Estimates from a network trained on simulations for possibly hypothetical materials (not first-principles results):

Crystal	Space group	Case	Functional	Remark	Result
Zn$_{3}$Be$_{11}$S$_{13}$	P1, #1	(010) surface plane	ML-r2SCAN+rVV10	-	ionization potential (IP) 5.69 eV
Zr$_{2}$AlAu	P4/mmm, #123	(101) surface plane	ML-r²SCAN	-	surface energy 1.68 J m-2
a-Fe$_{75}$Si$_{15}$P$_{7}$B$_{3}$	-	-	ML-r²SCAN	a learned potential made the glass; the modulus is about 15% above a fully relaxed glass's	E-modulus 156 GPa
InB$_{3}$P$_{4}$	I-42m, #121	(102) surface plane	ML-r²SCAN	-	ionization potential (IP) 5.45 eV
Hf$_{3}$Si/hafnium oxide interface	-	-	ML-r²SCAN	a learned potential made the glass; this method failed a lab check	effective workfunction Φ$_{eff}$ 3.50 eV
UZr$_{3}$C$_{4}$	I4/mmm, #139	neutral vacant C site (Va$_{\mathrm{C}}$), C-rich	ML-r²SCAN	-	E$_{f}$ 1.28 eV
SrMgCu$_{4}$Se$_{4}$	P-1, #2	Mg–Se antisite pair, charge: 0	ML-r2SCAN+rVV10	-	formation energy of a close antisite pair 4.78 eV
Na$_{7}$F$_{16}$	R-3, #148	-	ML-r2SCAN+U	without LO-TO splitting	highest optical phonon frequency at Γ 598 cm⁻¹
Sc$_{8}$Al$_{2}$Si	C2/m, #12	-	ML-r²SCAN	-	plasma energy 1.58 eV
non-crystalline SiO$_{2}$-Na$_{2}$O (molar ratio 91.9:8.1)	-	-	ML-r2SCAN+rVV10	a learned potential made the glass	density 2.27 g/cm^3
Ti$_{3}$Mn$_{3}$AlGaPt$_{4}$	C2/m, #12	-	ML-r²SCAN	-	modulus of rigidity (G) 64 GPa
RhAu$_{8}$	I4/mmm, #139	(110) surface plane	ML-r²SCAN	-	work function Φ 5.19 eV